compound  symmetry  case  theory  isotopically pure average lattice thermal conductivity at room temperature (r2SCAN, BTE) [W/(m·K)]
HfSnO$_4$ (hafnium tin oxide)  Cmmm, orthorhombic  -  ML-r²SCAN  35
PbBe35(CN2)36  I-42m  temperature: 300  ML-r²SCAN  13.9